At the ML-PBE0 level, a zinc vacancy in ZnO [P6_3mc] (remark: further charges may be stable) shows a transition level above valence band (+1/0) of 0.6 eV.
At the ML-r²SCAN+rVV10 level, ordered Hg0.25Cd0.75Te [Pmn2_1] (for T = 300 K) shows an isotopically pure lattice thermal conductivity of 1.1 W/(m K).